Surrogate-model predictions

- o-hafnium dioxide (space group Pca21), N_O-B_Hf associate: surrogate HSE06 (remark: shallow levels aren't counted) (2-/3-) thermodynamic transition level above the valence band edge 5.59 eV
- corundum (aluminium oxide), V_O-Re_Al associate: ML-HSE06 (remark: shallow levels aren't counted) (3+/2+) thermodynamic transition level above the valence band edge 2.24 eV